Crystal	Space group	Method	Remark	Predicted bandgap energy [eV]
Pr₂Ag₄Al₅ intermetallic	Immm	ML-r²SCAN	4f levels left out	0.00
Y₄CoSn₁₂ intermetallic	Im3̄m	ML-revTPSS	-	0.00
cesium potassium beryllium arsenide CsKBe₅As₄	Pbam	ML-r2SCAN+rVV10	-	1.09
potassium sodium cerium bromide KNa₃Ce₂Br₁₂	R3̄	ML-r2SCAN+U+rVV10	-	1.57
Na₂Gd₃Ni₆Bi₃ intermetallic	Fmmm	ML-r²SCAN	-	0.00
Ti₂MnZnPt₂Al₂	P4̄m2	ML-r²SCAN	-	0.00
Tl₂GeAs₂S₆	I4̄	ML-r2SCAN+rVV10	-	2.06
BiNO₄	P2₁2₁2₁	ML-r2SCAN+rVV10	-	3.54